{"compound": "silicon(110)–palladium interface, with Pt segregated at the interface", "method": "ML-DFT (r2SCAN)", "interfacial energy γ [J m-2]": -4.0}
{"compound": "AlGaAs2(001)–Zr5Ge3 interface", "method": "ML-DFT (r2SCAN)", "interfacial energy γ [J m-2]": 0.2}
{"compound": "AlGaN2(0001)–Sc2Sb interface", "method": "ML-DFT (r2SCAN)", "interfacial energy γ [J m-2]": -0.7}
{"compound": "aluminum arsenide (001)–HfRh interface", "method": "ML-DFT (r2SCAN)", "interfacial energy γ [J m-2]": 0.6}
{"compound": "3C-SiC(001)–VIr3 interface", "method": "ML-DFT (r2SCAN)", "interfacial energy γ [J m-2]": 1.7}
{"compound": "diamond(001)–Mg2Y interface", "method": "ML-DFT (r2SCAN)", "interfacial energy γ [J m-2]": 2.8}
{"compound": "silicon(001)–Hf2Pd interface", "method": "ML-DFT (r2SCAN)", "interfacial energy γ [J m-2]": 0.2}
{"compound": "indium phosphide (110)–Ta2AlC interface", "method": "ML-DFT (r2SCAN)", "interfacial energy γ [J m-2]": 0.5}
{"compound": "AlGaN2(0001)–molybdenum monoboride interface", "method": "ML-DFT (r2SCAN)", "interfacial energy γ [J m-2]": 2.2}
{"compound": "ZrIr3 on Cd2SeTe(001)", "method": "ML-DFT (r2SCAN)", "interfacial energy γ [J m-2]": 0.8}
{"compound": "zinc sulfide (110)–MoNi3 interface", "method": "ML-DFT (r2SCAN)", "interfacial energy γ [J m-2]": 1.4}
{"compound": "AlGaSb2(110)–HfRh3 interface", "method": "ML-DFT (r2SCAN)", "interfacial energy γ [J m-2]": 0.2}
{"compound": "6H-SiC(000-1)–YIn3 interface", "method": "ML-DFT (r2SCAN)", "interfacial energy γ [J m-2]": 1.5}
{"compound": "ZrNi2Ga on Si(110), with segregated Ge", "method": "ML-DFT (r2SCAN)", "interfacial energy γ [J m-2]": 0.2}
{"compound": "H-terminated diamond(110)–PtSn interface", "method": "ML-DFT (r2SCAN)", "interfacial energy γ [J m-2]": 0.1}
{"compound": "silicon(110)–ZrNi2Ga interface, with W segregated at the interface", "method": "ML-DFT (r2SCAN)", "interfacial energy γ [J m-2]": 0.3}
{"compound": "AlGaN2(000-1)–TiRe interface", "method": "ML-DFT (r2SCAN)", "interfacial energy γ [J m-2]": 1.0}
{"compound": "beryllium telluride (001)–YIr interface", "method": "ML-DFT (r2SCAN)", "interfacial energy γ [J m-2]": -0.2}
{"compound": "cadmium selenide (10-10)–Pt2Ga3 interface", "method": "ML-DFT (r2SCAN)", "interfacial energy γ [J m-2]": 0.7}
{"compound": "silicon(001)–Ti2Ga interface, with Sb segregated at the interface", "method": "ML-DFT (r2SCAN)", "interfacial energy γ [J m-2]": 0.5}
{"compound": "boron arsenide (110)–ZrRh3 interface", "method": "ML-DFT (r2SCAN)", "interfacial energy γ [J m-2]": 0.6}
{"compound": "H-terminated diamond(001)–Ni2Ga3 interface", "method": "ML-DFT (r2SCAN)", "interfacial energy γ [J m-2]": 1.5}
{"compound": "c-BN(001)–Pt2Ga3 interface", "method": "ML-DFT (r2SCAN)", "interfacial energy γ [J m-2]": 4.4}
{"compound": "Tb on ZnO(000-1)", "method": "ML-DFT (r2SCAN)", "interfacial energy γ [J m-2]": -7.1}